Surrogate-model predictions

With ML-predicted r2SCAN+rVV10, we obtain for Pb (111)/InTaO₄ (1̄11) (remark: this method failed a lab check: a work of adhesion's change between two substrates) a work of separation of 0.6 J/m².
Calculations on Pm-3m TiRu(100) on F-43m ScNiBi(110) with ML-predicted r2SCAN+rVV10 (remark: this method failed a lab check: work of separation) yield a work of separation of 3.1 J/m².
With ML-predicted r2SCAN+rVV10, we obtain for cubic LaZn (111)/hexagonal GaS (0001) (remark: this method failed a lab check: work of separation) a work of separation of 0.8 J/m².
Calculations on Re(0001) on C(001) (diamond structure) with ML-predicted r2SCAN+rVV10 (remark: this method failed its lab check) yield a work of separation of 4.5 J/m².
Calculations on Pm-3m MgPd(100) on Pm-3m Ni3Ge(110) with ML-predicted r2SCAN+rVV10 yield a work of separation of 3.3 J/m².
With ML-predicted r2SCAN+rVV10, we obtain for I4/mmm TiAl3(101) on Fm-3m KF(100) (remark: this method failed a lab check: work of separation) a work of separation of 0.5 J/m².
With ML-predicted r2SCAN+rVV10, we obtain for δ-TaNi₃ (100)/rhombohedral Bi₂Te₂Se (0001) (remark: this method failed a lab check: work of separation) a work of separation of 1.4 J/m².
Calculations on inverse perovskite Ti₃AlN (100)/cubic ScAl₃ (111) with ML-predicted r2SCAN+rVV10 yield a work of separation of 2.5 J/m².
With ML-predicted r2SCAN+rVV10, we obtain for cubic TiW (111) [bcc (111)]/cubic Co₂MnSi (111) a work of separation of 5 J/m².
With ML-predicted r2SCAN+rVV10, we obtain for CuZn (110)/Ta₂O₅ (110) (remark: this method failed a lab check: a work of adhesion's change between two substrates) a work of separation of 0.9 J/m².
Calculations on cubic PdCu₃ (110)/Mn5Si3-type Ti₅Si₃ (101̄0) with ML-predicted r2SCAN+rVV10 yield a work of separation of 4.2 J/m².
With ML-predicted r2SCAN+rVV10, we obtain for cubic BAs (110)/rhombohedral MgAl₂Se₄ (0001) a work of separation of 0.3 J/m².